Estimates for ideal, clean interfaces

formula  method  remark  work of separation [J/m²]
Cu(111) on a Nb₂C(011̄2) substrate  ML-predicted r²SCAN+rVV10  this method has passed no lab check, and failed one on pairs that react  3.13
Cmcm Y3Ge4(001) on P63/mmc Mg(0001)  ML-predicted r²SCAN+rVV10  -  1.41
P-3m1 BaMg2P2(10-11) on I4/mmm Ba2SnO4(001)  ML-predicted r²SCAN+rVV10  -  1.06
AgMg(110) on a MgB-terminated MgB₂(101̄4) substrate  ML-predicted r²SCAN+rVV10  this method has passed no lab check, and failed one on pairs that react  1.94